La3Si10Ni3Rh5 | ML-estimated Debye temperature | 480 K
The ML-estimated band gap of monoclinic SrAsSe3 (P21/c, no. 14), for what it's worth, is 1.88 eV.